Estimates, from a fitted model

Specification: ML-estimated fundamental band gap of W0.7Te0.3O3, 2.18 eV